These calculated values have been blurred a little, so none is exact

approximate HSE06 predicts that Mg on Si's site next to interstitial H in alpha-quartz SiO2 [P3221] (remark: Mg_Si–H_i(-3) is lower with its parts further apart; the host may rearrange around Mg_Si–H_i(-3); Mg_Si–H_i(-3) may not be converged) has an Eb for Mg_Si′′ + H_i′ -> (Mg_Si-H_i)′′′ (positive if bound) of -1.48 eV.